compound & space group & method & electron band mass [m₀] \\
\hline
cubic TlCu$_{3}$O$_{2}$ & F-43m, cubic & ML-r2SCAN+U & 1.13 \\
monoclinic Al$_{2}$V$_{5}$O$_{5}$·2H$_{2}$O & C2/c, monoclinic & ML-r2SCAN+rVV10 & 3.7 \\
tetragonal Ra$_{6}$Hf$_{5}$S$_{16}$ & I4/mmm, tetragonal & ML-r2SCAN+rVV10 & 0.29 \\
monoclinic BaV$_{4}$O$_{8}$ & C2/m, monoclinic & ML-r2SCAN+U & 3.8 \\
trigonal NaTlCeBr$_{6}$ & P-31c, trigonal & ML-r2SCAN+rVV10 & 43 \\
Mg3(TiO4)2·8H2O & C2/m & ML-r2SCAN+rVV10 & 15.7 \\
triclinic Au$_{2}$PS$_{5}$ & P1, triclinic & ML-r2SCAN+rVV10 & 0.69 \\
tetragonal BaBr$_{2}$F$_{8}$ (barium tetrafluorobromate) & I422, tetragonal & ML-r2SCAN & 3.0 \\
orthorhombic C$_{15}$H$_{12}$Se$_{4}$ & P2$_{1}$2$_{1}$2, orthorhombic & ML-r2SCAN+rVV10 & 3.3 \\
monoclinic YP$_{5}$O$_{14}$ (yttrium pentaphosphate) & C2/c, monoclinic & ML-r2SCAN & 0.57 \\
orthorhombic GaSi$_{2}$AgBi$_{2}$O$_{9}$ & Pnma, orthorhombic & ML-r2SCAN & 0.81 \\
tetragonal Ta$_{8}$ZnAg$_{4}$O$_{23}$ & I4$_{1}$/acd, tetragonal & ML-r2SCAN & 0.84 \\
monoclinic ordered Cs$_{2}$Na$_{0.4}$Li$_{0.6}$ScBr$_{6}$ & P2$_{1}$, monoclinic & ML-r2SCAN+rVV10 & 13.6 \\
La3MgAlO7 & P63 & ML-r2SCAN+U & 1.65 \\
Ce2ZrTiO8 & Pmm2 & ML-r2SCAN+U & 22.8 \\
monoclinic ordered Cs$_{2}$Ge$_{0.5}$Sn$_{0.5}$S$_{3}$ & Cm, monoclinic & ML-r2SCAN+rVV10 & 1.43 \\
Dy2Te5O13 & P-1 & ML-r2SCAN+rVV10 & 1.55 \\
Fr5NbS4Br2 & Amm2 & ML-r2SCAN+rVV10 & 1.56 \\
triclinic Ba$_{2}$CrUO$_{6}$ & P1, triclinic & ML-r2SCAN+U+rVV10 & 6.6 \\
monoclinic K$_{2}$Cr$_{2}$O$_{7}$ (potassium dichromate) & C2/c, monoclinic & ML-r2SCAN & 16.8 \\
monoclinic NH$_{4}$PO$_{2}$ & P2$_{1}$/c, monoclinic & ML-r2SCAN+rVV10 & 0.84 \\
K6SiGe3Te16 & Ima2 & ML-r2SCAN+rVV10 & 0.78 \\
triclinic C$_{12}$H$_{19}$N$_{5}$O$_{2}$ & P-1, triclinic & ML-r2SCAN+rVV10 & 6.9 \\
monoclinic Rb$_{2}$LiTi$_{2}$AlPo$_{6}$ & C2/c, monoclinic & ML-r2SCAN+rVV10 & 2.19 \\
rhombohedral CeZnSbN & R-3m, rhombohedral & ML-r2SCAN & 6.3 \\
orthorhombic NaZn$_{2}$(TeO$_{3}$)$_{2}$(OH) & Pnma, orthorhombic & ML-r2SCAN & 1.77 \\
tetragonal Be2AsBr & I-42d & ML-r2SCAN+rVV10 & 0.45 \\
Hg3Cd4O6(OH)Cl & C2/m & ML-r2SCAN+rVV10 & 0.35 \\
triclinic C$_{6}$H$_{9}$BrN$_{4}$O & P-1, triclinic & ML-HSE06 with spin-orbit coupling where it matters, over all directions & 4.9 \\
triclinic Sn$_{4}$Pb$_{2}$S$_{3}$Cl$_{6}$ & P1, triclinic & ML-r2SCAN+rVV10 & 0.67 \\
CaMg14AsO16 & P4/mmm & ML-r2SCAN+U & 1.48 \\
triclinic C$_{3}$H$_{6}$O$_{2}$ & P-1, triclinic & ML-HSE06 with spin-orbit coupling where it matters, over all directions & 2.50 \\